At the ML-r2SCAN level, BaFe2Co2As6 in Cm shows a vibrational contribution to the free energy at 298 K of -13 meV per atom.
At the ML-r2SCAN level, SrNb2SnO5 in P4/mmm shows a vibrational contribution to the free energy at 298 K of 20 meV per atom.